Estimated by a model fitted to DFT

formula, functional, remark, interface separation energy [J m⁻²]
Fm-3m Rh(100) on I-42m Cu2WS4(001), ML-predicted r2SCAN+rVV10, this method failed a lab check: work of separation, 2.19
Ru2B3(10-12) with an YGe(001) overlayer, ML-predicted r2SCAN+rVV10, -, 2.8
Ag2BaGeS4(001) with a NiMnSb(100) overlayer, ML-predicted r2SCAN+rVV10, this method failed a lab check: work of separation, 1.5
LaGa2(0001) with a tantalum(110) overlayer, ML-predicted r2SCAN+rVV10, -, 3.61
Pm-3m HfRu(100) on P63/m Ti3Se4(10-10), ML-predicted r2SCAN+rVV10, -, 2.49
Ta5B6(010) with an yttrium diboride (10-11) overlayer, ML-predicted r2SCAN+rVV10, -, 3.85
molybdenum(110) with a titanium monoboride (101) overlayer, ML-predicted r2SCAN+rVV10, -, 4.88
HoMg(110) with a ruthenium aluminide (100) overlayer, ML-predicted r2SCAN+rVV10, -, 4.3
NbGa3(001) with a niobium arsenide (001) overlayer, ML-predicted r2SCAN+rVV10, -, 4.1
zinc aluminum selenide (001) with a thallium chloride (100) overlayer, ML-predicted r2SCAN+rVV10, -, 0.61
palladium(111) with a Pd3Sn(100) overlayer, ML-predicted r2SCAN+rVV10, -, 3.42
gallium phosphide (100) with a barium tungstate (001) overlayer, ML-predicted r2SCAN+rVV10, -, 0.8
Pna21 ZnSiN2(010) on Fm-3m Ar(110), ML-predicted r2SCAN+rVV10, -, 0.13
zinc metavanadate (001) with a tungsten ditelluride (001) overlayer, ML-predicted r2SCAN+rVV10, this method failed a lab check: work of separation, 0.21
scandium phosphate (100) with a thulium oxysulfide (0001) overlayer, ML-predicted r2SCAN+rVV10, -, 1.14
I4/mmm ZrH2(101) on P-3m1 SrMg2Bi2(10-11), ML-predicted r2SCAN+rVV10, this method failed a lab check: work of separation, 0.88